# Neural-network predictions for real and hypothetical materials (not calculations)

ML-HSE06 run on monoclinic Bi2S3O10 (space group #15), substitutional N impurity at the O site (remark: further charges may be stable) finished: (0/−) acceptor level above the valence band = 1.66 eV
ML-HSE06 run on orthorhombic ordered Ge0.9Si0.1 (space group #63), substitutional Al impurity at the Si site (remark: further charges may be stable) finished: (0/−) acceptor level above the valence band = 0.01 eV
ML-DD-RSH-CAM run on triclinic ZnMg3Cl9O24F3 (space group #2), missing O atom (remark: further charges may be stable) finished: (0/−) acceptor level above the valence band = 6.52 eV
ML-r²SCAN+rVV10 with HSE06 band edges run on rhombohedral TlO3H3 (space group #148), missing O atom (remark: further charges may be stable) finished: (0/−) acceptor level above the valence band = 2.43 eV